# Estimates from a network trained on simulations for real and hypothetical materials (not calculations)

[ML-r²SCAN+rVV10] Ca7Be2CdO10 (P21/c): shear modulus = 72 GPa
[ML-r²SCAN] cubic strontium iodate (Pa-3, No. 205): estimated band gap = 4.40 eV
[ML-r²SCAN] orthorhombic In2MgCa (Pnma, No. 62): bulk modulus = 41.1 GPa
[ML-r²SCAN+rVV10] Au(110)/Zn2SiO4(21-31), coincidence cell 3 (remark: this method failed a lab check): work of separation = 1.05 J/m²
[ML-r²SCAN+rVV10] Ge–Te–Se–S glass (24 at.% Ge, 43 at.% Te, 23 at.% Se and 10 at.% S) (remark: a learned potential made the glass): Young's modulus = 17.8 GPa
[ML-r²SCAN+U] tetragonal Ni2TeWO8 (P-4, No. 81) (remark: without LO-TO splitting): top optical phonon = 887 cm⁻¹
[ML-r²SCAN+rVV10] two-layer HfNBr slab (remark: this method failed a lab check): work of separation = 0.254 J/m²
[ML-HSE] cubic RuNbSb (F-43m, No. 216), (110) face, from the bulk band edges: ionization potential = 4.49 eV
[ML-r²SCAN] La4TiAl12 (Im-3m), (100) surface: surface energy = 1.20 J/m²
[ML-r²SCAN with HSE06 band edges] Hf2ON2 (P1), C on N's site (remark: further charges may be stable): transition level above valence band (0/-1) = 1.26 eV
[ML-r²SCAN] orthorhombic AlSi3N5 (Pna21, No. 33): electronic permittivity by r2SCAN = 4.04
[ML-r²SCAN+U+rVV10] trigonal MoB2F8 (P-3m1, No. 164) (remark: without LO-TO splitting): top optical phonon = 1212 cm⁻¹